# Estimates from a network trained on simulations for possibly hypothetical materials (not calculations)

Calculations on RbTl2Rh3F12 (R-3m) with ML-r2SCAN yield an electron effective mass m* of 4.2 m_e.

With ML-r2SCAN+rVV10, we obtain for Ge₁₂H₁₃IAs₂O₄ (P2₁) an electron effective mass m* of 1.32 m_e.

Calculations on BaZr₄Pb₃Cl₂₄ (I4mm) with ML-r2SCAN+rVV10 yield an electron effective mass m* of 5.6 m_e.

Calculations on Cs₂SnTe₂ (Pm) with ML-r2SCAN+rVV10 yield an electron effective mass m* of 0.79 m_e.

With ML-r2SCAN+U, we obtain for Ba₅CoO₆ (C2/m) an electron effective mass m* of 1.01 m_e.

Calculations on C30H22N4O8 (P-1) with ML-r2SCAN+rVV10 yield an electron effective mass m* of 7.2 m_e.

With ML-r2SCAN, we obtain for Sc₂Zr₂S₇ (Imm2) an electron effective mass m* of 0.78 m_e.

With ML-r2SCAN+rVV10, we obtain for C₁₄H₁₁ErN₂O₁₁ (P1̄) an electron effective mass m* of 6.7 m_e.

Calculations on PbBiO₂Br (lead bismuth oxybromide) (Cmcm) with ML-r2SCAN yield an electron effective mass m* of 0.36 m_e.

Calculations on Li₃Sc₂PuS₆ (Pc) with ML-r2SCAN yield an electron effective mass m* of 12.3 m_e.

With ML-r2SCAN+U+rVV10, we obtain for Fe₂F₅Br (P1) an electron effective mass m* of 23.4 m_e.

Calculations on ZrP₆O₁₅ (R3) with ML-r2SCAN yield an electron effective mass m* of 9.4 m_e.

With ML-r2SCAN+U, we obtain for Lu₂CoPtO₆ (P2₁/c) an electron effective mass m* of 3.4 m_e.

With ML-r2SCAN, we obtain for Ba₃CuSb₂O₉ (C2/m) an electron effective mass m* of 0.43 m_e.

With ML-r2SCAN+rVV10, we obtain for Cs₂Zr₄Te₉O₃₀ (P4₁) an electron effective mass m* of 2.9 m_e.

Calculations on Cs₂Ce₂SeTe₃ (P3m1) with ML-r2SCAN+rVV10 yield an electron effective mass m* of 13.0 m_e.

With ML-r2SCAN+rVV10, we obtain for Rb₈AlGa₃Ag₄As₈ (P4̄m2) an electron effective mass m* of 0.207 m_e.

With ML-r2SCAN, we obtain for ScSbO₄ (P2₁/c) an electron effective mass m* of 0.48 m_e.

Calculations on SrLa₃SbSe₄ (Cmc2₁) with ML-r2SCAN yield an electron effective mass m* of 0.51 m_e.

Calculations on K₃NaCo₄Mo₄O₁₆ (P1̄) with ML-r2SCAN yield an electron effective mass m* of 13.2 m_e.

With ML-r2SCAN+rVV10, we obtain for NaPaO2S (Cmcm) an electron effective mass m* of 8.7 m_e.

Calculations on Co₅Fe₃(PO₄)₆ (P1̄) with ML-r2SCAN+U yield an electron effective mass m* of 33 m_e.

With ML-r2SCAN+U, we obtain for Cr₈Fe₃Cu₃AsO₂₁ (P1̄) an electron effective mass m* of 10.7 m_e.

Calculations on GdLaO₃ (Pm3̄m) with ML-r2SCAN yield an electron effective mass m* of 0.71 m_e.